Estimated by a model fitted to DFT

Within ML-estimated r²SCAN+rVV10, a film of tetragonal SrNb4O6(001) on cubic Cr(110) is found to have a work of separation of 1.94 J/m². a film of tetragonal Sn(100) on tetragonal TiAl(101) was studied in ML-estimated r²SCAN+rVV10, where its work of separation equals 2.19 J/m².